At the ML-r²SCAN+rVV10 level, Mo<sub>3</sub>WO<sub>2</sub>S<sub>6</sub> (space group P-6m2, hexagonal) (T/K = 300) shows a four phonon percent of heat carrying phonons scattering of 3.2.
At the ML-r2SCAN level, DyPdSb (space group F-43m) (at 300 K) shows a four phonon percent of heat carrying phonons scattering of 8.
According to ML-r2SCAN, Ba<sub>5</sub>B<sub>4</sub>O<sub>10</sub>Cl<sub>2</sub> (space group P1, triclinic) (T/K = 300) has a four phonon percent of heat carrying phonons scattering of 20.
At the ML-r2SCAN level, Si<sub>2</sub>Se (space group C2/m, monoclinic) (T/K = 300) shows a four phonon percent of heat carrying phonons scattering of 10.
According to ML-r²SCAN+U, Tc<sub>4</sub>Zn<sub>3</sub>NdO<sub>12</sub> (space group Im-3, cubic) (T/K = 300) has a four phonon percent of heat carrying phonons scattering of 12.
At the ML-r2SCAN level, Sr<sub>4</sub>NF<sub>5</sub> (space group Immm, orthorhombic) (T/K = 300) shows a four phonon percent of heat carrying phonons scattering of 12.
At the ML-r2SCAN level, Ga<sub>2</sub>Ag<sub>2</sub>SeTe<sub>3</sub> (space group F222, orthorhombic) (T/K = 300) shows a four phonon percent of heat carrying phonons scattering of 27.
According to ML-r2SCAN, YF3 (space group R-3c) (at 300 K) has a four phonon percent of heat carrying phonons scattering of 36.
According to ML-r²SCAN+rVV10, Tl<sub>2</sub>Ge<sub>2</sub>Se<sub>5</sub> (space group C2/c, monoclinic) (T/K = 300) has a four phonon percent of heat carrying phonons scattering of 19.
At the ML-r2SCAN level, Ag2Mg2SiO5 (space group Ibam) (at 300 K) shows a four phonon percent of heat carrying phonons scattering of 18.
According to ML-r²SCAN+rVV10, MnMoS4 (space group P-6m2) (at 300 K) has a four phonon percent of heat carrying phonons scattering of 3.5.
At the ML-r2SCAN level, IrMgO<sub>3</sub> (space group R3c, rhombohedral) (T/K = 300) shows a four phonon percent of heat carrying phonons scattering of 3.2.